ML-r2SCAN+U and HSE06 gives Al2GeO5 (space group P-1, #2) a static dielectric constant of 8.4.
ML-r2SCAN+rVV10 predicts that MoSe2 monolayer/Y(0001) has a unrelaxed work of separation of 2.04 J/m².
ML-r2SCAN+rVV10 with HSE06 band edges gives an orthorhombic SiSe2(110)/cubic CaTe(100) stack a valence offset (film less substrate) of -1.82 eV.
ML-PBEsol + SOC predicts that Cu2Ir3Sr (space group P6/mmm, #191) has a phonon-limited resistivity at 300 K of 43.7 μΩ cm.